Output of a DFT surrogate (not calculations).

ML-DFT-r2SCAN predicts that Ag2LiAsSeS3 (Pmn2_1, no. 31) (remark: without LO-TO splitting) has a highest Γ-point phonon frequency of 409 cm-1.